Properties predicted by machine learning for known or invented materials.

ML-DFT-r2SCAN run on Ba2Ca9Ga16Pd7Ru in Pmmm finished: largest principal plasma frequency = 3.6 eV
ML-DFT-r2SCAN run on Ta6Nb6Ga5Pt3 in I4/mmm finished: largest principal plasma frequency = 3.6 eV
ML-DFT-r2SCAN run on Nb6MnRu in I4/mmm finished: largest principal plasma frequency = 5.1 eV
ML-DFT-r2SCAN run on Sr5PtAg4 in P4/mmm finished: largest principal plasma frequency = 4.9 eV
ML-DFT-r2SCAN run on BaRhGa2 in Cmcm finished: largest principal plasma frequency = 4.8 eV
ML-DFT-r2SCAN run on InCrIr4K2 in P4/mmm finished: largest principal plasma frequency = 3.5 eV
ML-DFT-r2SCAN run on Ta6Ti9Re2 in Imm2 finished: largest principal plasma frequency = 2.6 eV
ML-DFT-r2SCAN run on SrPtSn2Si in Cc finished: largest principal plasma frequency = 4.3 eV
ML-DFT-r2SCAN run on ZrTiNi4Zn2 in P4/mmm finished: largest principal plasma frequency = 4.5 eV
ML-DFT-r2SCAN run on PdNiAg2 in R3m finished: largest principal plasma frequency = 6.2 eV
ML-DFT-r2SCAN run on Sc2Ni3BSi4 in P-4m2 finished: largest principal plasma frequency = 4.6 eV
ML-DFT-r2SCAN run on LaFe2In3 in Cmcm finished: largest principal plasma frequency = 2.3 eV
ML-r2SCAN+rVV10 run on YNi2Sn2Ir6Au2 in P-62m finished: largest principal plasma frequency = 3.3 eV
ML-r2SCAN+U run on Cu3Fe(CrO4)4 in Pm finished: largest principal plasma frequency = 0.6 eV
ML-DFT-r2SCAN run on Th5Ge3 in P63/mcm finished: largest principal plasma frequency = 3.4 eV
ML-DFT-r2SCAN run on V5Rh6Al in Immm finished: largest principal plasma frequency = 2.7 eV